the junction between InxAl1−xSb (x = 0.625) and In0.25Al0.4375Ga0.3125Sb, (001) orientation, at the in-plane lattice constant of In0.5625Ga0.4375As was studied in ML-HSE06 with spin–orbit coupling (remark: this method failed a lab check), where its hole barrier from the first layer into the second equals 0.14 eV.

Zn15Al [#187] was studied in ML-r2SCAN+rVV10, where its predicted band gap equals 0.00 eV.

an enargite-type Cu3PSe4(010)/tetragonal CuBSe2(110) stack was studied in ML-r2SCAN+rVV10 with HSE06 band edges, where its valence offset (film less substrate) equals 0.23 eV.

Within ML-r2SCAN+rVV10, melt-quenched amorphous Si0.66P0.23Ca0.11O2.01 (remark: a learned potential made the glass) is found to have a density of 2.38 g/cm³.